{"formula": "AlAsO4", "sg": "I4_1md", "case": "neutral vacant O site (VO), O-rich", "xc": "ML-DFT-HSE06", "formation energy E_f [eV]": 3.33}
{"formula": "melt-quenched amorphous Hf0.44Si0.28Ta0.28O2.14", "xc": "ML-r²SCAN+rVV10", "remark": "a learned potential made the glass", "ΔE_f [eV/atom]": -3.27}
{"formula": "melt-quenched amorphous Ge17Se70Te13", "xc": "ML-r²SCAN with HSE06's shift", "remark": "a learned potential made the glass; this method failed a lab check", "predicted Tauc gap [eV]": 1.39}
{"formula": "Ta3Co11Si6", "sg": "Amm2", "case": "one cobalt and one silicon atom with their lattice sites swapped, charge: 0", "xc": "ML-DFT-r2SCAN", "formation energy of a close antisite pair [eV]": 1.15}
{"formula": "RaV2O6", "sg": "Pnma", "case": "neutral vacant O site (Va_{O}), O-rich", "xc": "ML-DFT-r2SCAN", "formation energy E_f [eV]": 3.29}
{"formula": "ZnAl2SnN4", "sg": "I-42m", "xc": "ML-DFT-r2SCAN", "high-frequency dielectric constant": 5.29}
{"formula": "Fm-3m gold(100) with a Fd-3m LaRh2(110) overlayer", "xc": "ML-r²SCAN+rVV10", "remark": "this method failed a lab check", "separation work [J/m^2]": 3.05}
{"formula": "Pm-3m VOs(110) with a C2/m Hf2Te(100) overlayer", "xc": "ML-r²SCAN+rVV10", "remark": "this method failed a lab check", "separation work [J/m^2]": 2.88}
{"formula": "a-Co22Fe59Ni8P11", "xc": "ML-DFT-r2SCAN", "remark": "a learned potential made the glass", "volumetric mass density [g/cm³]": 7.70}
{"formula": "BiZnAlTe4(110)", "sg": "P4/nnc", "xc": "ML-r²SCAN+rVV10", "ionization potential [eV]": 5.10}
{"formula": "Sc2NbPPt2C2", "sg": "Amm2", "xc": "ML-DFT-r2SCAN", "plasma energy [eV]": 3.27}
{"formula": "1L tin selenide in contact with thallium(0001)", "xc": "ML-r²SCAN+rVV10", "unrelaxed W_sep [J/m^2]": 0.54}
{"formula": "NaMg2ScO4", "sg": "R-3m", "case": "temperature: 300", "xc": "ML-DFT-r2SCAN", "mean κ_lat at 300 K with no phonon–isotope scattering (r2SCAN phonon BTE) [W/m·K]": 16.5}
{"formula": "melt-quenched amorphous Ag21Ge35Te44", "xc": "ML-DFT-r2SCAN", "remark": "a learned potential made the glass", "dielectric constant κ (static)": 30.3}
{"formula": "P2O3", "sg": "I213", "xc": "ML-r²SCAN+rVV10, without spin-orbit coupling, over all directions", "conduction-band effective mass [m_e]": 2.64}
{"formula": "Cu2FeSi", "sg": "P2_1/m", "xc": "ML-DFT-r2SCAN", "shear modulus [GPa]": 58}
{"formula": "LaSe3N3O15", "sg": "Pnma", "case": "(100) surface, from the bulk band edges", "xc": "ML-r²SCAN+rVV10", "ionization potential [eV]": 8.17}
{"formula": "In0.4375Al0.3125Ga0.25P/Ga0.25In0.75P interface, strained to GaAs (001)", "xc": "ML-HSE06 + SOC", "remark": "this method failed a lab check", "valence band step from the second layer to the first layer [eV]": -0.26}
{"formula": "Ta", "sg": "Im-3m", "case": "dilute Co solute", "xc": "ML-DFT-r2SCAN", "heat of solution with respect to the pure elemental solute [eV]": 0.29}
{"formula": "KBaMgMn2As3", "sg": "I4", "xc": "ML-DFT-r2SCAN", "electronic part of the relative permittivity at the r²SCAN level": 8.2}
{"formula": "Er3Cu2Se3", "sg": "Cmcm", "xc": "ML-DFT-r2SCAN", "bulk resistivity at room temperature [μΩ-cm]": 65}
{"formula": "GaSb0.0625As0.9375/Al0.8125In0.1875P interface, strained to GaAs (001)", "xc": "ML-HSE06 + SOC", "remark": "this method failed a lab check", "valence band step from the second layer to the first layer [eV]": 0.97}
{"formula": "Sc3RuC4 on CdSe(0001)", "xc": "ML-r²SCAN with HSE06 band edges", "remark": "this method failed a lab check", "n-type Schottky barrier [eV]": -0.54}
{"formula": "ScNiGe", "sg": "Pnma", "xc": "ML-DFT-r2SCAN", "remark": "without LO-TO splitting", "highest phonon wavenumber at q = 0 (without LO–TO splitting) [cm-1]": 288}
{"formula": "ScIn2N3", "sg": "Cc", "case": "In-site Mg (MgIn)", "xc": "ML-DD-RSH-CAM", "remark": "further charges may be stable", "(+1/0) CTL above the VBM [eV]": 0.15}
{"formula": "Cd3HgTeS3(113)", "sg": "Pmm2", "xc": "ML-r²SCAN+rVV10", "E_surf [J/m^2]": 0.44}
{"formula": "melt-quenched amorphous Si0.7Nb0.27La0.03O2.12", "xc": "ML-r²SCAN+rVV10", "remark": "a learned potential made the glass", "elastic modulus [GPa]": 59}
{"formula": "Sr4Au3Ge(001)", "sg": "Pmm2", "xc": "ML-BEEF-vdW, on RPBE's structures", "BEEF-vdW-computed energy of adsorption for CO [eV]": -0.66}
{"formula": "Th5AuSiSb3", "sg": "Imm2", "xc": "ML-r²SCAN+rVV10", "bulk modulus B_0 [GPa]": 93}
{"formula": "In8Ga(001)", "sg": "I4/mmm", "xc": "ML-DFT-r2SCAN", "WF [eV]": 4.03}
{"formula": "Ga2ZrRu", "sg": "Imm2", "xc": "ML-DFT-r2SCAN", "shear modulus [GPa]": 67}
{"formula": "I4_1/amd hafnium silicate (100) with a Fd-3m zinc gallate (111) overlayer", "xc": "ML-r²SCAN+rVV10", "remark": "this method failed a lab check", "separation work [J/m^2]": 1.58}